Estimated by a model fitted to DFT

ML-predicted r2SCAN+rVV10 run on Be(0001) on In2O3(11−20) (corundum structure) (remark: this method failed a lab check: a work of adhesion's change between two substrates) finished: interfacial work of separation = 2.2 J m⁻²
ML-predicted r2SCAN+rVV10 run on hexagonal VP(10-10)/cubic LuS(100) interface finished: interfacial work of separation = 1.7 J m⁻²